Surrogate-model predictions

Compound & Symmetry & System & Method & Remark & Result \\
\hline
HfO2 & Pca21 & B on Hf's site next to interstitial Co & ML-estimated hybrid DFT (HSE06) & - & pair binding energy for B_Hf′ + Co_i^••• -> (B_Hf–Co_i)^•• (positive if bound) 2.49 eV \\
θ-Al2O3 & C2/m, monoclinic & native Al interstitial neighboring a F substitutional on O (Al_i–F_O) & ML-estimated hybrid DFT (HSE06) & shallow levels aren't counted & (4+/2+) defect level above the top of the valence band 3.49 eV \\
zinc-blende GaAs & F-43m & As on Ga's site next to Sb on Ga's site & ML-estimated hybrid DFT (HSE06) & - & pair binding energy for As_Ga^× + Sb_Ga^•• + e⁻ -> (As_Ga–Sb_Ga)^• (positive if bound) 0.3 eV \\
α-quartz GeO2 & - & Ga substitutional on Ge neighboring a F substitutional on O (Ga_Ge–F_O) & surrogate hybrid DFT (HSE06) & shallow levels aren't counted & donor ionization energy (1+/0) 5 eV \\
β-Ga2O3 & - & Zr substitutional on Ga neighboring a Ta substitutional on Ga (Zr_Ga–Ta_Ga) & estimated hybrid DFT (HSE06) & - & pair binding energy for Ta_Ga^•• + Zr_Ga^• -> (Ta_Ga–Zr_Ga)^••• (positive if bound) -0.61 eV \\
diamond cubic Si & Fd-3m & Ag on Si's site next to Be on Si's site & ML-predicted hybrid DFT (HSE06) & - & pair binding energy for neutral pair from neutral constituents (positive if bound) 1.96 eV \\
wurtzite GaN & P63mc & Mn on Ga's site next to Y on Ga's site & ML-predicted hybrid DFT (HSE06) & - & pair binding energy for neutral pair from neutral constituents (positive if bound) 0.24 eV \\
4H-SiC & - & Ti substitutional on Si neighboring a Sr substitutional on Si (Ti_Si–Sr_Si) & surrogate hybrid DFT (HSE06) & shallow levels aren't counted & acceptor ionization energy (0/1−) 1.22 eV \\
wurtzite AlN & - & Zn substitutional on Al neighboring a Ga substitutional on N (Zn_Al–Ga_N) & surrogate hybrid DFT (HSE06) & shallow levels aren't counted & (3+/1+) defect level above the top of the valence band 1.58 eV \\
monoclinic ZrO2 & - & V_Zr-mediated Lu_Zr diffusion, 5- charge state & ML-estimated DFT (r2SCAN) & - & migration barrier 2.65 eV \\